According to ML-r2SCAN+rVV10 with HSE06 band edges, I4/mmm In(110) on R3c LiNbO3(11-20) (remark: this method failed a lab check) has an electron barrier of 0.55 eV.
According to ML-r2SCAN+rVV10 with HSE06 band edges, Im-3m Cr(110) on P4/nmm BaHCl(001) (remark: this method failed a lab check) has an electron barrier of 1.15 eV.